orthorhombic scandium oxyhydroxide (ScO(OH)) (Pmn2_1), for T = 300 K | ML-DFT (r2SCAN) | isotopically pure lattice thermal conductivity 15.4 W/(m K)
amorphous Si33.2Sr2.3La2.3O43N19.3 | ML-hybrid DFT (HSE06) (remark: a learned potential made the glass) | predicted gap with tail states 4.48 eV